Formula & Space group & Case & Method & Remark & Result \\
\hline
alpha-manganese tetrafluoride & - & - & ML-r2SCAN+U & without LO-TO splitting & highest zone-center phonon frequency 752 cm-1 \\
C$_{2}$H$_{5}$Ir$_{2}$N$_{5}$O$_{5}$Se & P2$_{1}$/c, #14 & - & ML-r2SCAN+rVV10 & - & hole mass 2.62 m_e \\
Fd-3m TiW(110) [bcc (110)] on Fm-3m Au(111), fit 2 & - & - & ML-r2SCAN+rVV10 & this method failed a lab check & work of separation 3.92 J/m² \\
Ni$_{2}$Ge$_{3}$ & P4/nmm, #129 & (105)-oriented surface & ML-r2SCAN & - & work function 4.67 eV \\
YAu6Si2 & P4/mmm & - & ML-r2SCAN & - & shear modulus 23.9 GPa \\
Mg$_{9}$In$_{4}$As$_{2}$N$_{8}$ & P2$_{1}$/c, #14 & - & ML-HSE06 & - & electronic permittivity 7.03 \\
film of Rh(001) on TaN-terminated TaN(0001) (ε-TaN structure) & - & - & ML-r2SCAN+rVV10 & this method failed a lab check & work of separation 3.33 J/m² \\
aluminum & I4$_{1}$/amd, #141 & dilute Pd dopant & ML-r2SCAN & - & heat of solution from its element -1.52 eV \\